# Values estimated by a neural network for possibly hypothetical materials

We ran ML-r2SCAN+rVV10 on the yttrium–germanium anti-site defect pair in trigonal Y4GeSe7 (space group P-3m1) (charge: 0) and found that its energy required to interchange two atoms on nearby lattice sites is -0.09 eV.
We ran ML-r²SCAN on the zirconium–manganese anti-site defect pair in tetragonal ZrMn2S4 (space group P4122) (charge: 0) and found that its energy required to interchange two atoms on nearby lattice sites is 0.25 eV.
When the copper–niobium anti-site defect pair in orthorhombic NbCu3Se2S2 (space group Cmm2) (charge: 0) is calculated with ML-r2SCAN+rVV10, the energy required to interchange two atoms on nearby lattice sites is 2.96 eV.
We ran ML-r2SCAN+rVV10 on the carbon–oxygen anti-site defect pair in monoclinic C14H16N2O6Zn (space group P21/c) (charge: 0) and found that its energy required to interchange two atoms on nearby lattice sites is 3.83 eV.
When the gold–yttrium anti-site defect pair in rhombohedral Zn3Au4Y (space group R-3m) (charge: 0) is calculated with ML-r²SCAN, the energy required to interchange two atoms on nearby lattice sites is 1.37 eV.
We ran ML-r²SCAN on the platinum–zirconium anti-site defect pair in orthorhombic PtZr3O (space group Cmcm) (charge: 0) and found that its energy required to interchange two atoms on nearby lattice sites is 3.29 eV.
When Mg and Mn on each other's sites in Mn2Mg5 (space group P4/mbm) (charge: 0) is calculated with ML-r²SCAN, the energy required to interchange two atoms on nearby lattice sites is 0.37 eV.
When the scandium–hafnium anti-site defect pair in monoclinic Ta3Sc5Hf2N13 (space group P2/m) (charge: 0) is calculated with ML-r²SCAN, the energy required to interchange two atoms on nearby lattice sites is -0.37 eV.
When the sulfur–selenium anti-site defect pair in tetragonal Nd2SeS2 (space group I41md) (charge: 0) is calculated with ML-r2SCAN+rVV10, the energy required to interchange two atoms on nearby lattice sites is 0.04 eV.
When the tin–palladium anti-site defect pair in tetragonal SnPd4NiSi (space group P4/mmm) (charge: 0) is calculated with ML-r²SCAN, the energy required to interchange two atoms on nearby lattice sites is 2.23 eV.
We ran ML-r²SCAN on Ge and Ca on each other's sites in Ca2Ge (space group Pnma) (charge: 0) and found that its energy required to interchange two atoms on nearby lattice sites is 4.61 eV.
When Y and S on each other's sites in Y6BiAs2S3 (space group C2/m) (charge: 0) is calculated with ML-r2SCAN+rVV10, the energy required to interchange two atoms on nearby lattice sites is 6.44 eV.
We ran ML-r²SCAN on the mercury–cadmium anti-site defect pair in orthorhombic HgCd2S3 (space group Fdd2) (charge: 0) and found that its energy required to interchange two atoms on nearby lattice sites is 0.03 eV.
When the niobium–titanium anti-site defect pair in monoclinic NiNb2Ti8 (space group C2/m) (charge: 0) is calculated with ML-r²SCAN, the energy required to interchange two atoms on nearby lattice sites is -0.11 eV.
When the bismuth–tantalum anti-site defect pair in hexagonal Ta7BiO19 (space group P-6c2) (charge: 0) is calculated with ML-r²SCAN, the energy required to interchange two atoms on nearby lattice sites is 2.18 eV.
We ran ML-r²SCAN on the manganese–cobalt anti-site defect pair in cubic Mn3Co20B6 (space group Fm-3m) (charge: 0) and found that its energy required to interchange two atoms on nearby lattice sites is 0.05 eV.